Calculated results with some random noise added

formula; case; theory; complex binding energy (> 0 is attractive) for neutral defects [eV]
ZnO; nearest-neighbor Ga_Zn–V_Zn pair; approximate HSE06 hybrid DFT; 3.29